BaIn5 in P6/mmm
functional: ML-r2SCAN
electron-phonon resistivity at 300 K: 46.2 micro-ohm cm

amorphous silicon-arsenic-selenium-sulfur (8 at.% Si, 32 at.% As, 14 at.% Se and 46 at.% S)
functional: an ML model of a learned potential
ρ_mass: 2.97 g cm⁻³